Estimated by a model fitted to DFT

crystal & system & theory & complex binding energy with E_F at the valence band's top [eV] \\
\hline
silicon & Co atom at an interstitial site paired with a Cr interstitial & ML-estimated HSE06 & -0.09 \\